ZnLiAsO4 (space group Imma)
functional: ML-r2SCAN
isotopically pure average lattice thermal conductivity at 300 K (r2SCAN, BTE): 8.3 W/m·K

CuBiSiSe4 (space group P1)
functional: ML-r2SCAN
isotopically pure average lattice thermal conductivity at 300 K (r2SCAN, BTE): 1.14 W/m·K

Sc3Mg2PuNa3S10 (space group Pna21)
functional: ML-r2SCAN+rVV10
isotopically pure average lattice thermal conductivity at 300 K (r2SCAN, BTE): 1.92 W/m·K

K3SmP2O8 (space group P21/m), at 300 K
functional: ML-r2SCAN
lattice thermal conductivity without isotope scattering: 1.26 W/m·K

Ba2Zn9CoB2Ru3O21 (space group P-1), at 300 K
functional: ML-r2SCAN+U
lattice thermal conductivity without isotope scattering: 3.3 W/m·K

Mg3Lu2Se6 (space group R3), at 300 K
functional: ML-r2SCAN+rVV10
lattice thermal conductivity without isotope scattering: 2.68 W/m·K

Mo11La12O36 (space group P1), temperature: 300
functional: ML-r2SCAN
isotopically pure average lattice thermal conductivity at 300 K (r2SCAN, BTE): 3.3 W/m·K

ZnAl2S4 (space group R32), temperature: 300
functional: ML-r2SCAN+D4
isotopically pure average lattice thermal conductivity at 300 K (r2SCAN, BTE): 9.2 W/m·K

SrLa2MnS5 (space group I4/mcm), at 300 K
functional: ML-r2SCAN
lattice thermal conductivity without isotope scattering: 1.06 W/m·K

TiMg8Si4Ge3As16 (space group P1)
functional: ML-r2SCAN
isotopically pure average lattice thermal conductivity at 300 K (r2SCAN, BTE): 10.7 W/m·K

Sc2NiO4 (space group P-1), at 300 K
functional: ML-r2SCAN+U
lattice thermal conductivity without isotope scattering: 11.0 W/m·K

TaCuCs2Se4 (space group Fddd), at 300 K
functional: ML-r2SCAN
lattice thermal conductivity without isotope scattering: 0.63 W/m·K